Estimates for ideal, clean interfaces

When ThIr5 (0001) covered by VRh3 (100) is calculated with ML-r²SCAN+rVV10, the work per unit area to separate the interface into two free surfaces is 5.74 J/m².

When ZnO (11-20) covered by cubic C (110) is calculated with ML-r²SCAN+rVV10, the work per unit area to separate the interface into two free surfaces is 1.74 J/m².

We ran ML-r²SCAN+rVV10 on CoAl2O4 (111) covered by Pd3Sn (111) (remark: this method failed a lab check: work of separation) and found that its work per unit area to separate the interface into two free surfaces is 1.33 J/m².

We ran ML-r²SCAN+rVV10 on Y2BiO2 (001) covered by InTe (100) and found that its work per unit area to separate the interface into two free surfaces is 1.98 J/m².

We ran ML-r²SCAN+rVV10 on the Y (0001)/WB (110) interface (remark: this method has passed no lab check, and failed one on pairs that react) and found that its reversible work per unit area to separate the interface into two free surfaces is 3.57 J/m².

We ran ML-r²SCAN+rVV10 on Rb2HgO2 (101) covered by bcc W (110) (remark: this method failed a lab check: work of separation) and found that its work per unit area to separate the interface into two free surfaces is 0.27 J/m².

We ran ML-r²SCAN+rVV10 on NiSi (001) covered by Mo3Ge (100) and found that its work per unit area to separate the interface into two free surfaces is 4.26 J/m².

We ran ML-r²SCAN+rVV10 on MgSiN2 (010) covered by Sb (01-15) (remark: this method failed a lab check: work of separation) and found that its work per unit area to separate the interface into two free surfaces is 0.47 J/m².

We ran ML-r²SCAN+rVV10 on Gd2BiO2 (103) covered by PtGe2 (010) and found that its work per unit area to separate the interface into two free surfaces is 1.19 J/m².

When PdSb2 (111) covered by MoP (10-10) is calculated with ML-r²SCAN+rVV10, the work per unit area to separate the interface into two free surfaces is 2.1 J/m².

We ran ML-r²SCAN+rVV10 on I4/mmm Pt2Si(112) on I4/mcm Ta2Si(211) and found that its work per unit area to separate the interface into two free surfaces is 3.74 J/m².

When Cu2HgSiS4 (010) covered by NbGa3 (001) is calculated with ML-r²SCAN+rVV10 (remark: this method failed a lab check: work of separation), the work per unit area to separate the interface into two free surfaces is 1.23 J/m².

When the Pd (111)/RuB2 (110) interface is calculated with ML-r²SCAN+rVV10 (remark: this method has passed no lab check, and failed one on pairs that react), the reversible work per unit area to separate the interface into two free surfaces is 4.22 J/m².

We ran ML-r²SCAN+rVV10 on CuBr (100) covered by Co2Si (100) (remark: this method failed a lab check: work of separation) and found that its work per unit area to separate the interface into two free surfaces is 1.94 J/m².

When ferroelectric orthorhombic HfO2 (100) covered by KAlF4 (001) is calculated with ML-r²SCAN+rVV10, the work per unit area to separate the interface into two free surfaces is 0.29 J/m².

When Pd13Te3 (111) covered by bcc W (110) is calculated with ML-r²SCAN+rVV10, the work per unit area to separate the interface into two free surfaces is 4.3 J/m².

We ran ML-r²SCAN+rVV10 on the Al (001)/Ti-terminated PbTiO3 (100) interface (remark: this method failed a lab check: a work of adhesion's change between two substrates) and found that its reversible work per unit area to separate the interface into two free surfaces is 1.26 J/m².

When PrMg2 (111) covered by ZrRh3 (111) is calculated with ML-r²SCAN+rVV10, the work per unit area to separate the interface into two free surfaces is 3.28 J/m².

We ran ML-r²SCAN+rVV10 on V3Sb (100) covered by TiSb2 (110) and found that its work per unit area to separate the interface into two free surfaces is 2.75 J/m².

We ran ML-r²SCAN+rVV10 on the Ca (111)/β-silicon nitride-type Si3N4 (10−10) interface (remark: this method failed its lab check) and found that its reversible work per unit area to separate the interface into two free surfaces is 1.9 J/m².

When LiRhO2 (0001) covered by Be (0001) is calculated with ML-r²SCAN+rVV10 (remark: this method failed a lab check: work of separation), the work per unit area to separate the interface into two free surfaces is 0.78 J/m².

We ran ML-r²SCAN+rVV10 on NbAs (001) covered by AuSn4 (001) and found that its work per unit area to separate the interface into two free surfaces is 2.71 J/m².

We ran ML-r²SCAN+rVV10 on Ca4Bi2O (001) covered by V3Si (110) (remark: this method failed a lab check: work of separation) and found that its work per unit area to separate the interface into two free surfaces is 1.42 J/m².

When WO3 (001) covered by SrHg (100) is calculated with ML-r²SCAN+rVV10 (remark: this method failed a lab check: work of separation), the work per unit area to separate the interface into two free surfaces is 2.72 J/m².

When MgTa2O6 (101) covered by cubic CsPbBr3 (110) is calculated with ML-r²SCAN+rVV10, the work per unit area to separate the interface into two free surfaces is 0.45 J/m².

We ran ML-r²SCAN+rVV10 on LaRh (111) covered by Ga (100) and found that its work per unit area to separate the interface into two free surfaces is 2.3 J/m².

When Fe (110) covered by TiO (20-1) is calculated with ML-r²SCAN+rVV10, the work per unit area to separate the interface into two free surfaces is 3.56 J/m².

We ran ML-r²SCAN+rVV10 on monoclinic BiVO4 (010) covered by HfGe2 (010) (remark: this method failed a lab check: work of separation) and found that its work per unit area to separate the interface into two free surfaces is 2.11 J/m².

When ZrH2 (112) covered by TaNi3 (001) is calculated with ML-r²SCAN+rVV10, the work per unit area to separate the interface into two free surfaces is 3.37 J/m².

We ran ML-r²SCAN+rVV10 on GaS (0001) covered by Cu3Sn (100) (remark: this method failed a lab check: work of separation) and found that its work per unit area to separate the interface into two free surfaces is 0.28 J/m².

We ran ML-r²SCAN+rVV10 on TaN (10-10) (P-6m2) covered by LaMg3 (100) and found that its work per unit area to separate the interface into two free surfaces is 2.26 J/m².

When Zr9S2 (001) covered by Pt2Ge (10-10) is calculated with ML-r²SCAN+rVV10, the work per unit area to separate the interface into two free surfaces is 5.03 J/m².